Machine-learning estimates, not calculations

When Br on O's site next to La on Hf's site in monoclinic HfO2 in P21/c is calculated with surrogate DFT-HSE06, the binding energy for Br_{O}[+] + La_{Hf}[-] -> (Br_{O}–La_{Hf})[0] (positive = bound) is 0.67 eV.
When the In–vacancy pair moving on the C sublattice in 4H-silicon carbide (q=-2) is calculated with ML-estimated DFT-r2SCAN, the migration barrier is 4.76 eV.